Machine-learning estimates, not calculations

| Compound | Method | Remark | Ideal work of separation (W_sep) [J/m2] |
|---|---|---|---|
| P4/nmm TaMoN(001) on Imma SiB3(100) | estimated r²SCAN+rVV10 | this method failed a lab check: work of separation | 2.72 |